* Li3Sc5Sb5Pd3Rh2 in F-43m, no. 216: ML-r2SCAN volume-normalised absorption cross-section of a small spherical particle in water over 400–700 nm 9 μm²/μm³
* NiRhCu4 in P4/mmm: ML-r2SCAN volume-normalised absorption cross-section of a small spherical particle in water over 400–700 nm 17 μm²/μm³
* TiPt3Al2 intermetallic in P-3m1, no. 164: ML-r2SCAN volume-normalised absorption cross-section of a small spherical particle in water over 400–700 nm 19 μm²/μm³
* MnPtAuZn in P4mm: ML-r2SCAN volume-normalised absorption cross-section of a small spherical particle in water over 400–700 nm 17 μm²/μm³
* Rh3CdB (rhodium cadmium boride) in Pm-3m, no. 221: ML-r2SCAN volume-normalised absorption cross-section of a small spherical particle in water over 400–700 nm 17 μm²/μm³
* Ni3In2Bi5 intermetallic in P2/m, no. 10: ML-r2SCAN+rVV10 volume-normalised absorption cross-section of a small spherical particle in water over 400–700 nm 12 μm²/μm³
* ScCoAl3 in Pm-3m: ML-r2SCAN volume-normalised absorption cross-section of a small spherical particle in water over 400–700 nm 14 μm²/μm³
* Fe7CoNi5Te6Pt in I4_1md, no. 109: ML-r2SCAN+rVV10 volume-normalised absorption cross-section of a small spherical particle in water over 400–700 nm 16 μm²/μm³
* BaAlPd4In2 intermetallic in P-6m2, no. 187: ML-r2SCAN volume-normalised absorption cross-section of a small spherical particle in water over 400–700 nm 32 μm²/μm³
* Zr3Cu9As3N13O in I-42m, no. 121: ML-r2SCAN volume-normalised absorption cross-section of a small spherical particle in water over 400–700 nm 10 μm²/μm³
* BaAg2CrTe4 (barium silver chromium telluride) in I-42m, no. 121: ML-r2SCAN+rVV10 volume-normalised absorption cross-section of a small spherical particle in water over 400–700 nm 10 μm²/μm³
* Ni5In2Pt intermetallic in I4/mmm, no. 139: ML-r2SCAN volume-normalised absorption cross-section of a small spherical particle in water over 400–700 nm 20 μm²/μm³
* SrLi4Nb2Ni intermetallic in P-1, no. 2: ML-r2SCAN volume-normalised absorption cross-section of a small spherical particle in water over 400–700 nm 20 μm²/μm³
* ScTi2Te2S in P2_1/m, no. 11: ML-r2SCAN+rVV10 volume-normalised absorption cross-section of a small spherical particle in water over 400–700 nm 15 μm²/μm³
* Zr8Bi intermetallic in Cmcm, no. 63: ML-r2SCAN volume-normalised absorption cross-section of a small spherical particle in water over 400–700 nm 14 μm²/μm³
* TiTaVIr intermetallic in F-43m, no. 216: ML-r2SCAN volume-normalised absorption cross-section of a small spherical particle in water over 400–700 nm 9 μm²/μm³
* Mg8RuGa2 intermetallic in C2/m, no. 12: ML-r2SCAN volume-normalised absorption cross-section of a small spherical particle in water over 400–700 nm 11 μm²/μm³
* In3Ru2Ge4 in C2/m: ML-r2SCAN volume-normalised absorption cross-section of a small spherical particle in water over 400–700 nm 10 μm²/μm³
* Al6CO2 in P2_1/c, no. 14: ML-r2SCAN volume-normalised absorption cross-section of a small spherical particle in water over 400–700 nm 13 μm²/μm³
* CuMnGa intermetallic in Pnma, no. 62: ML-r2SCAN volume-normalised absorption cross-section of a small spherical particle in water over 400–700 nm 15 μm²/μm³
* Y4InGe3 (yttrium indium germanide) in Pmm2, no. 25: ML-r2SCAN volume-normalised absorption cross-section of a small spherical particle in water over 400–700 nm 13 μm²/μm³
* SrMg6Sn2 intermetallic in P4/mmm, no. 123: ML-r2SCAN volume-normalised absorption cross-section of a small spherical particle in water over 400–700 nm 12 μm²/μm³
* Y12Zr2TaTeO3 in P6_3/m, no. 176: ML-r2SCAN volume-normalised absorption cross-section of a small spherical particle in water over 400–700 nm 19 μm²/μm³
* V3Pd15Pt3W intermetallic in C2/m, no. 12: ML-r2SCAN volume-normalised absorption cross-section of a small spherical particle in water over 400–700 nm 11 μm²/μm³